Estimates for ideal, clean interfaces

* CuAu3(111) [Pm-3m] on Li(111) [Im-3m]: estimated r²SCAN+rVV10 work of separation 2.37 J/m²
* Fd-3m HfW2(111) on Fd-3m YIr2(111): estimated r²SCAN+rVV10 work of separation 6.45 J/m²
* PrMg2(111) [Fd-3m] on Ir4Si5(100) [P21/m]: estimated r²SCAN+rVV10 work of separation 3.02 J/m²
* Ti5Al2C3(0001) [R-3m] on HfMo2(110) [Fd-3m]: estimated r²SCAN+rVV10 work of separation 3.98 J/m²
* Ru(0001) on YB-ended YB2(11−21) (aluminium diboride structure): estimated r²SCAN+rVV10 (remark: this method has passed no lab check, and failed one on pairs that react) work of separation 4.39 J/m²
* P-6m2 MoP(0001) on Im-3m Mo(111): estimated r²SCAN+rVV10 work of separation 4.89 J/m²
* MgPd(100) [Pm-3m] on LuMg(100) [Pm-3m]: estimated r²SCAN+rVV10 work of separation 3.69 J/m²
* La(111) [Fm-3m] on ZnS(10-10) [P63mc]: estimated r²SCAN+rVV10 (remark: this method failed a lab check: work of separation) work of separation 1.95 J/m²